Estimates, from a fitted model

EuZn9Co2: ML-estimated θ_D = 267 K